Learned estimates of DFT results:

We ran ML-r²SCAN+rVV10 on a neutral vacancy on the selenium sublattice (V_Se) in tetragonal Cd4TeSe3 (space group No. 121) (Se-rich) and found that its E_f is 2.99 eV.
We ran ML-r²SCAN with HSE06 band edges on a Ta2B/Si(111) stack, with segregated P (remark: this method failed a lab check) and found that its barrier height ΦBn is 0.42 eV.